Surrogate-model predictions for possibly hypothetical materials:

compound & symmetry & system & functional & remark & result \\
\hline
Si$_4$Ge$_6$C & C2/m & vanadium incorporated on the germanium sublattice & ML-r2SCAN with HSE06 band edges & further charges may be stable & ε(+1/0) − E$_v$ 0.1 eV \\
Sc$_2$SbAs & P6$_3$/mmc & - & ML-r2SCAN & - & B$_0$ 80 GPa \\
Sr$_3$Cu$_2$Pu$_2$As$_4$ & P-3m1 & pair of Pu_Cu and Cu_Pu antisite defects, charge: 0 & ML-r2SCAN & - & total energy change on exchanging the positions of two nearby atoms 2.7 eV \\
Fe7Ge & Im-3m & - & ML-PBEsol & - & electron-phonon resistivity at 300 K 21 μΩ-cm \\
amorphous Ge$_{49}$As$_5$S$_{46}$ & - & - & ML-r2SCAN+D3 & a learned potential made the glass & formation energy E$_f$ -0.1 eV/atom \\
Sr2CaWN4 & Fddd & Ca migration by the vacancy mechanism, charge: 2, path: the easiest & ML-r2SCAN on a learned potential's paths & - & migration barrier 2.4 eV \\
ZnWO$_4$ (010) (P2/c) on SnO (001) (P4/nmm) & - & - & ML-r2SCAN+rVV10 & this method failed a lab check & ideal work of separation 0.5 J/m² \\
amorphous 28.2Ga$_2$O$_3$·47.4ZnO·24.4GeO$_2$ & - & - & ML-r2SCAN & a learned potential made the glass & static relative permittivity 11 \\
YbUO3 & Imma & (011) surface & ML-r2SCAN & - & specific surface energy 1.1 J/m² \\
ZnNiSnO$_4$ & Imma & - & ML-HSE06 & - & predicted E$_{gap}$ 2.7 eV \\
Li$_2$SnN$_2$ & I4/mmm & P$_\text{N}$ & ML-DD-RSH-CAM & further charges may be stable & ε(+1/0) − E$_v$ 1.0 eV \\
amorphous Ge$_4$Si$_{17}$S$_{79}$ & - & - & an ML model of a learned potential & - & mass density 1.8 g/cc \\
Be$_7$ZnTe$_8$ & F-43m & Te$_\text{Be}$ & ML-r2SCAN+rVV10 with HSE06 band edges & further charges may be stable & ε(+1/0) − E$_v$ 0.6 eV \\
Sr$_2$Ca$_2$Lu$_3$Zr$_3$N$_8$ & I-4 & - & ML-r2SCAN & - & B$_0$ 109 GPa \\
Pd$_3$CuH$_2$ & P-3 & - & ML-r2SCAN & - & shear modulus G 44 GPa \\
Cs2Se2S & Pmn21 & - & ML-HSE06 & - & ΔE$_f$ -0.9 eV/atom \\
Ag$_2$Ga$_3$Al$_3$ & C2/m & - & ML-r2SCAN & - & shear modulus G 20 GPa \\
Rb$_4$HCl$_2$F & P2/m & - & ML-r2SCAN+rVV10 & - & predicted E$_{gap}$ 4.1 eV \\
Sn (100) contact to ML arsenene & - & - & ML-r2SCAN+rVV10 with HSE06 band edges & this method failed a lab check & n-type SBH 0.7 eV \\
Sr$_2$Sc$_2$Ti$_2$O$_9$ & C2/c & - & ML-r2SCAN & - & shear modulus G 60 GPa \\
HfNiIrAl & F-43m & (111)-oriented surface & an ML model of the study of adsorption in HSE06 (starting from r2SCAN's structures) & - & energy of adsorption of CO from the Heyd–Scuseria–Ernzerhof (HSE06) functional -2.0 eV \\
Cu$_3$Au (111) on a ZrO$_2$ (001) (tetragonal zirconia type) substrate & - & - & ML-r2SCAN+rVV10 with HSE06 band edges & - & n-type SBH 1.2 eV \\
largely disordered PdY on amorphous ZrO2 & - & - & ML-r2SCAN & a learned potential made the glass & rigid work of separation 4.2 J/m² \\
BaSrSiO$_4$ & P-3m1 & - & ML-r2SCAN+U and HSE06 & - & ε(0) 15 \\
BaMgO2 & Pnma & - & ML-r2SCAN & - & clamped-ion permittivity ε$_∞$ computed with the r2SCAN functional 3.5 \\
HgLi2ZnSb4 & Pc & - & ML-r2SCAN & - & isotopically pure average lattice thermal conductivity at room temperature (r2SCAN, BTE) 0.9 W/(m·K) \\
Mg$_2$Zn$_2$CuAs$_2$O$_{10}$ & C2/c & - & ML-r2SCAN+U & - & effective mass (holes) 9 m0 \\
SrIn2Ga3Pd & P-1 & - & ML-r2SCAN & - & orientation-averaged linear expansion coefficient α(300 K) 18 ppm/K \\
Ca2SiB2O7 & P-421m & - & ML-r2SCAN & without LO-TO splitting & highest phonon wavenumber at q = 0 (without LO–TO splitting) 1212 1/cm \\
Cs$_3$K$_3$Ga$_4$H$_{20}$ & Cmcm & - & ML-r2SCAN & - & electron effective mass 1.1 m0 \\
crystalline WZrC2 on amorphous HfO2 & - & - & ML-r2SCAN & a learned potential made the glass & rigid work of separation 1.9 J/m² \\
SiSn$_8$Ge$_7$ & P-4m2 & P$_\text{Sn}$, in the growth environment that most promotes this defect & ML-r2SCAN with HSE06 band edges & further charges may be stable & formation energy (E$_F$ = E$_g$/2) 0.6 eV \\